Machine-learning estimates, not calculations

monoclinic ZrO2, Re on the Zr sublattice directly beside Ti occupying one Zr site / ML-estimated HSE06 / binding energy (positive if they attract) (between neutral defects): 0.26 eV